Surrogate-model predictions

We ran ML-estimated HSE06 on Nb on In's site next to Se on O's site in bixbyite In2O3 (space group Ia-3) and found that its binding energy (positive if they attract) (Nb_In(+2) + Se_O(+6) → Nb_In–Se_O(+8)) is -2.66 eV.
When a substitutional Ga impurity at the O site complexed with a substitutional S impurity at the O site in monoclinic ZrO2 (space group P2_1/c) is calculated with ML-HSE06, the binding energy (positive if they attract) (Ga_O(+5) + S_O(+2) → Ga_O–S_O(+7)) is -0.36 eV.
We ran ML-estimated HSE06 on a substitutional Re impurity at the Hf site complexed with a substitutional Si impurity at the O site in monoclinic HfO2 (remark: shallow levels aren't counted) and found that its transition level above valence band (+1/0) is 3.01 eV.
We ran ML-estimated HSE06 on a substitutional Zr impurity at the W site complexed with an interstitial Ni atom in 2H-WSe2 and found that its binding energy (positive if they attract) (Zr_W(-2) + Ni_i(+1) → Zr_W–Ni_i(-1)) is 1.03 eV.
When P at a substitutional site complexed with an interstitial Cu atom in cubic diamond (C) is calculated with ML-estimated HSE06 (remark: shallow levels aren't counted), the transition level above valence band (0/-1) is 5.15 eV.
We ran estimated r2SCAN on Ta migration by the interstitial mechanism in SiC (space group F-43m) (3C, charge +3) and found that its migration barrier is 2.09 eV.
When Mg on Mo's site next to Te on S's site in 2H-MoS2 (space group P63/mmc) is calculated with estimated HSE06, the binding energy (positive if they attract) (Mg_Mo(-3) + Te_S(0) → Mg_Mo–Te_S(-3)) is 0.24 eV.
When Be on Al's site next to W on Al's site in wurtzite AlN (space group P63mc) is calculated with estimated HSE06, the binding energy (positive if they attract) (Fermi level at the valence band's top) is 0.62 eV.